Rough figures, taken from calculations and perturbed at random

[approximate hybrid DFT (HSE06)] α-quartz silica (space group #154), As_{Si}–S_{O} pair: binding energy E_b for n-type limit, E_F = E_c (positive = bound) = 1.2 eV
[approximate hybrid DFT (HSE06)] tetragonal rutile tin dioxide, N_{O}–V_{O} pair: binding energy E_b for (N_{O}–V_{O})^•• from N_{O}^× + V_{O}^•• (positive = bound) = 0.6 eV
[approximate DFT (r2SCAN)] SiC (space group F-43m), Ni migration by the interstitial mechanism, 3C, charge 0: ΔE_m for 3D migration = 2.3 eV
[approximate hybrid DFT (HSE06)] HfO2 (space group Pca21), Sr on Hf's site next to Y on Hf's site: (0/-1) level relative to the valence band maximum = 1.22 eV